Machine-learning estimates, not calculations

* monoclinic HfO2 [P21/c, No. 14], scandium–cobalt complex (Sc_Hf–Co_i): surrogate hybrid DFT (HSE06) (remark: shallow levels aren't counted) transition level above valence band (+1/0) 3.1 eV